A fitted model's guesses for materials that may not exist (not calculations):

[ML-DFT-r2SCAN] RhGeO4 (space group Cmmm), (100) surface: surface energy = 1.20 J/m²
[ML-DFT-HSE06] SnMnP2O7 (space group P4/nmm, No. 129), Bi dopant on a Mn site (remark: further charges may be stable): transition level above valence band (+1/0) = 2.93 eV